ML-RPBE predicts that the (111) Ti4NbAl3V2Mo2 surface (Fm-3m, cubic) has a RPBE adsorption energy of H of -0.93 eV. ML-r2SCAN meta-GGA gives a (100)-oriented surface of Ti3NbZn intermetallic (C2/m, monoclinic) a meta-GGA (r2SCAN) adsorption energy for *O of -3.41 eV. ML-RPBE predicts that the (111) Lu2Ir2O7 pyrochlore surface has a RPBE adsorption energy of C of 2.46 eV. ML-r2SCAN meta-GGA predicts that a (10-10)-oriented surface of TiNiGa intermetallic (P63/mmc, hexagonal) has an energy of adsorption of CO (r²SCAN meta-GGA) of -2.36 eV. an ML model of the study of adsorption in HSE06+D4 (starting from r2SCAN's structures) predicts that the (11-21) Mo3Co3SiSb2 surface (P-62m, hexagonal) has a CH3 adsorption energy (HSE06+D4) of -0.09 eV. ML-BEEF-vdW, on RPBE's structures gives a (221)-oriented surface of Fe5Co6Rh intermetallic (Cmmm, orthorhombic) a ΔE_ads of S* (DFT, BEEF-vdW) of -2.12 eV. ML-RPBE gives the (0001) surface of Hf3Tb4C6 (R-3m) a RPBE adsorption energy of H of -0.74 eV. an ML model of the study of adsorption in HSE06 (starting from r2SCAN+rVV10's structures) gives the (010) surface of Cd2SnGeN4 (Pmn21) a DFT-HSE06 adsorption energy of atomic sulfur of -0.18 eV.